Estimated by a model fitted to DFT

Task: estimate the ML-HSE06 result for interstitial Cu next to interstitial F in monoclinic HfO2 (P21/c).
Answer: complex binding energy for total charge +1 0.86 eV